Learned estimates of DFT results for known or invented materials (not first-principles results)

We ran ML-r²SCAN on TaMo4La (F-43m) and found that its predicted band-gap energy is 0.00 eV.
We ran ML-r²SCAN on trigonal Ag5CaSbO6 (No. 163) (remark: without LO-TO splitting) and found that its highest phonon wavenumber at q = 0 (without LO–TO splitting) is 635 cm-1.
We ran ML-r²SCAN on Ba24BeHf5O36 (P-1) and found that its high-frequency relative permittivity is 3.94.
When Pd3Hg (Pm-3m) is calculated with ML-r2SCAN, from the Fermi surface, the mean plasma frequency is 5.56 eV.
We ran ML-GGA-PBEsol on the (100) surface of MgTe2 (Pa-3) and found that its ionization potential (IP) is 5.25 eV.
When P-3m1 CaMg2Sb2 (0001)/P21/m HfSe3 (001) is calculated with ML-r2SCAN+rVV10 (remark: this method failed a lab check), the W_sep is 0.54 J/m^2.
We ran an ML model of a dielectric-dependent hybrid with spin–orbit coupling on the interface of β-AlxIn1−xGaO3 (x = 0.75) with β-Al1.25In0.25Ga0.5O3, pseudomorphic on β-Ga2O3(010) (remark: this method failed a lab check) and found that its band offset VBM(β-Al0.75In0.25GaO3) − VBM(β-Al1.25In0.25Ga0.5O3) is 0.15 eV.
When triclinic C11H8O3NiS4 (No. 2) is calculated with ML-r2SCAN+rVV10, the predicted band-gap energy is 0.36 eV.
We ran ML-r²SCAN on monoclinic Y2Ag3BiSe6 (No. 12) and found that its hole effective mass mh* is 0.34 m0.
We ran ML-r²SCAN on a dilute Si solute in Nb (Im-3m) and found that its ΔH_sol (elemental solute reference) is -1.10 eV.
When hexagonal Hf9Nb4In3Co2Ni6 (No. 194) is calculated with ML-r²SCAN, the Drude plasma frequency is 1.84 eV.
We ran ML-HSE06 with spin–orbit coupling on the interface of InAs with AlxGa1−xSb (x = 0.1875), pseudomorphic on In0.3125Al0.375Ga0.3125As0.6875Sb0.3125(001) (remark: this method failed a lab check) and found that its band offset CBM(Al0.1875Ga0.8125Sb) − CBM(InAs) is 1.11 eV.
When an oxygen vacancy in triclinic Hf7TiO16 (No. 1) (optimal growth conditions for forming the defect) is calculated with ML-r2SCAN with HSE06 band edges (remark: further charges may be stable), the formation energy ΔEf with the Fermi level at the center of the bandgap is -0.36 eV.
We ran ML-r2SCAN+rVV10 on P63/mmc Zr2InN (0001)/Pna21 ZnSiN2 (010) (remark: this method failed a lab check) and found that its W_sep is 3.44 J/m^2.
When BaOs2P2 (I4/mmm) is calculated with ML-r²SCAN, the Drude plasma frequency is 3.45 eV.
When tetragonal Sr4Ca9Cd4O17 (No. 123) is calculated with ML-r²SCAN (remark: without LO-TO splitting), the highest phonon wavenumber at q = 0 (without LO–TO splitting) is 551 cm-1.
When rhombohedral TlTbTe2 (No. 166) is calculated with ML-r2SCAN and r2SCAN+rVV10, the total (electronic + ionic) dielectric constant is 20.2.
When monoclinic MnP2Cl2 (No. 12) is calculated with ML-r2SCAN+rVV10, the average electron effective mass is 1.23 m0.
When Sc2RuCu (P4/mmm) is calculated with ML-r²SCAN, the Drude plasma frequency is 5.23 eV.
We ran ML-r²SCAN on monoclinic Sr8ZnIn2 (No. 12) and found that its Drude plasma frequency is 1.51 eV.
When hexagonal La5InCo5 (No. 187) is calculated with ML-r²SCAN, the intrinsic resistivity at 300 K is 149 μΩ·cm.
When orthorhombic Rh4GeTe3 (No. 63) is calculated with ML-r²SCAN, the predicted band-gap energy is 0.00 eV.
When an yttrium interstitial in tetragonal CaY2S4 (No. 119) (optimal growth conditions for forming the defect) is calculated with ML-r2SCAN+rVV10 with HSE06 band edges (remark: further charges may be stable), the formation energy ΔEf with the Fermi level at the center of the bandgap is 0.37 eV.
We ran ML-r2SCAN+rVV10 on P-6m2 NbN (10-10)/R-3m B6As (10-11) (remark: this method failed a lab check) and found that its W_sep is 1.93 J/m^2.
We ran ML-r²SCAN on orthorhombic Ge2SiN4 (No. 74) and found that its r2SCAN electronic dielectric constant is 5.78.
We ran ML-r²SCAN on cubic YZrCo4 (111) (No. 216) and found that its surface energy γ is 1.82 J/m^2.
When tetragonal HfTi4C5 (No. 139) is calculated with ML-r²SCAN, the formation enthalpy is -0.97 eV atom⁻¹.
When orthorhombic KLiPaTe3 (No. 63) is calculated with ML-HSE, the high-frequency relative permittivity is 5.73.
We ran ML-r2SCAN+rVV10 on R-3m RbDyS2 (10-14)/Fm-3m GeTe (100) (remark: this method failed a lab check) and found that its W_sep is 0.56 J/m^2.
We ran ML-HSE on cubic Rb2TlYF6 (No. 225) and found that its predicted band-gap energy is 5.84 eV.
We ran ML-r2SCAN with HSE06 band edges on a ZrC/H-terminated diamond (111) Schottky junction (remark: this method failed a lab check) and found that its electron injection barrier is 4.33 eV.
When the (001) surface of CdZnSe2 (P-4m2) (from the bulk band edges) is calculated with ML-HSE, the ionization potential (IP) is 5.90 eV.